Machine-learning estimates, not calculations

We ran ML-r2SCAN+rVV10 on MgF₂ (110) on BiOI (001) and found that its ideal work of separation is 0.17 J/m². We ran ML-r2SCAN+rVV10 on P-3m1 La2O3(0001) on Fm-3m CdF2(111) and found that its ideal work of separation is 1.33 J/m². We ran ML-r2SCAN+rVV10 on MoC (10-11) on TbZn (111) and found that its ideal work of separation is 3.33 J/m². We ran ML-r2SCAN+rVV10 on I4/mmm ZrAl3(001) on R-3m Ti8C5(01-12) and found that its ideal work of separation is 2.65 J/m². We ran ML-r2SCAN+rVV10 on ScNi₂ (100) on PdSi (111) and found that its ideal work of separation is 3.78 J/m². When Ru(0001) on AlN(10−10) (wurtzite structure) is calculated with ML-r2SCAN+rVV10 (remark: this method failed its lab check), the ideal work of separation is 2.7 J/m². We ran ML-r2SCAN+rVV10 on hexagonal MoS₂ (0001) on MgB₉N (0001) and found that its ideal work of separation is 0.74 J/m². We ran ML-r2SCAN+rVV10 on Ta₂B (001) on β-Co (100) and found that its ideal work of separation is 6.07 J/m². When Fm-3m Au(111) on Cmce LaOS(110) is calculated with ML-r2SCAN+rVV10 (remark: this method failed a lab check: work of separation), the ideal work of separation is 0.82 J/m². We ran ML-r2SCAN+rVV10 on In (101) on TaRu (101) and found that its ideal work of separation is 2.73 J/m². We ran ML-r2SCAN+rVV10 on Pm-3m YZn(110) on Fm-3m RbI(100) (remark: this method failed a lab check: work of separation) and found that its ideal work of separation is 0.53 J/m². When Tc (10-11) on Ru (0001) is calculated with ML-r2SCAN+rVV10, the ideal work of separation is 5.51 J/m². We ran ML-r2SCAN+rVV10 on TaB (001) on YAg (110) and found that its ideal work of separation is 3.04 J/m². We ran ML-r2SCAN+rVV10 on TaS₂ (0001) on Ta (100) and found that its ideal work of separation is 3.15 J/m². When SrAgP (10-10) on Si (100) is calculated with ML-r2SCAN+rVV10, the ideal work of separation is 1.62 J/m². We ran ML-r2SCAN+rVV10 on BaBiO₃ (010) on FeSi (110) and found that its ideal work of separation is 2.75 J/m².